Surrogate-model predictions

We ran surrogate r²SCAN+rVV10 on Ba(110) on LaGaO3(100) (orthorhombic perovskite structure) (remark: this method failed a lab check: a work of adhesion's change between two substrates) and found that its work of separation is 1.71 J/m².

We ran surrogate r²SCAN+rVV10 on Ti2GaN (0001) grown on cubic LaAlO3 (110) (remark: this method failed a lab check: work of separation) and found that its work of separation is 2.59 J/m².

We ran surrogate r²SCAN+rVV10 on Pd13Te3 (100) grown on BaSnO3 (100) (remark: this method failed a lab check: work of separation) and found that its work of separation is 1.57 J/m².

When trigonal GeO2 (10-10) grown on BaBr2 (001) is calculated with surrogate r²SCAN+rVV10, the work of separation is 0.89 J/m².

We ran surrogate r²SCAN+rVV10 on Li2Te (111) grown on AlGaAs2 (001) [zincblende (100)] and found that its work of separation is 0.56 J/m².

We ran surrogate r²SCAN+rVV10 on HfN (100) grown on Mo2C (010) and found that its work of separation is 3.43 J/m².

When P63/mmc C(0001) on P63/mmc Li3As(10-11) is calculated with surrogate r²SCAN+rVV10 (remark: this method failed a lab check: work of separation), the work of separation is 0.46 J/m².

When P63/mmc Ti3Al(10-10) on R-3m Bi2GeTe4(0001) is calculated with surrogate r²SCAN+rVV10 (remark: this method failed a lab check: work of separation), the work of separation is 2.17 J/m².

We ran surrogate r²SCAN+rVV10 on I-4 Zr3Te(110) on Pm-3m HfRu(110) and found that its work of separation is 3.71 J/m².

We ran surrogate r²SCAN+rVV10 on P4/mmm NbIr(101) on Pnma TiSi(001) and found that its work of separation is 3.84 J/m².

We ran surrogate r²SCAN+rVV10 on PdTe2 (0001) grown on SiO2 (001) (P41212) (remark: this method failed a lab check: work of separation) and found that its work of separation is 0.75 J/m².

When Fddd TiSi2(001) on I4/mmm VNi3(101) is calculated with surrogate r²SCAN+rVV10, the work of separation is 4.74 J/m².